MgCoFeO₄ (C222₁)
functional: ML-hybrid DFT (HSE06)
electronic permittivity: 4.8

Na₆SrO₄ (P6₃mc)
functional: ML-r²SCAN+U and HSE06
electronic permittivity: 2.8

KAgF₂ (R3̄m)
functional: ML-DFT (r2SCAN)
electronic permittivity by r2SCAN: 2.4

MgGaGeN₃ (Cc)
functional: ML-DFT (r2SCAN)
electronic permittivity: 4.9